According to ML-r2SCAN+rVV10, glassy tin-germanium-arsenic-tellurium (10 at.% Sn, 7 at.% Ge, 17 at.% As and 66 at.% Te) (remark: a learned potential made the glass) has a Young modulus of 21.4 GPa.
According to ML-r2SCAN+rVV10, glassy BiTe9 (remark: a learned potential made the glass) has a Young modulus of 19.7 GPa.
According to ML-r2SCAN+rVV10, glassy gallium-antimony-tellurium (6 at.% Ga, 61 at.% Sb and 33 at.% Te) (remark: a learned potential made the glass) has a Young modulus of 27.3 GPa.
According to ML-r2SCAN+rVV10, glassy Ga23.1Sn6.5Nb6.5O63.9 (remark: a learned potential made the glass) has a Young modulus of 110 GPa.
At the ML-r2SCAN+rVV10 level, glassy Ta19.2Y19.2O30.8N30.8 (remark: a learned potential made the glass) shows a Young modulus of 122 GPa.
At the ML-r2SCAN+rVV10 level, amorphous Si66Hf18La13B3 oxide (remark: a learned potential made the glass) shows a Young modulus of 71 GPa.
According to ML-r2SCAN+rVV10, glassy La27.6Al12.4O60 (remark: a learned potential made the glass) has a Young modulus of 85 GPa.
According to ML-r2SCAN+rVV10, glassy Te20.4Bi7.3Hf6.9O65.5 (remark: a learned potential made the glass) has a Young modulus of 51.4 GPa.
At the ML-r2SCAN level, glassy zirconium-magnesium-copper-silicon (21 at.% Zr, 18 at.% Mg, 12 at.% Cu and 49 at.% Si) (remark: a learned potential made the glass; the modulus is about 15% above a fully relaxed glass's) shows a Young modulus of 109 GPa.
At the ML-r2SCAN+rVV10 level, glassy Al37.5B6.5Si2.3O19.9N33.8 (remark: a learned potential made the glass) shows a Young modulus of 202 GPa.
At the ML-r2SCAN+rVV10 level, glassy In25.37Sn10.07Si1.12W0.75O62.69 (remark: a learned potential made the glass) shows a Young modulus of 110 GPa.
According to ML-r2SCAN, melt-quenched amorphous iron-gallium-boron (71 at.% Fe, 5 at.% Ga and 24 at.% B) (remark: a learned potential made the glass; the modulus is about 15% above a fully relaxed glass's) has a Young modulus of 178 GPa.